the a-Si0.9Y0.1O1.95/InAlAs2 heterojunction was studied in ML-r²SCAN with hybrid band edges (remark: a learned potential made the glass; this method failed a lab check), where its electron barrier equals 3.24 eV.

the a-YCrN3/4H-SiC heterojunction was studied in ML-r²SCAN with hybrid band edges (remark: a learned potential made the glass; this method failed a lab check), where its electron barrier equals -0.59 eV.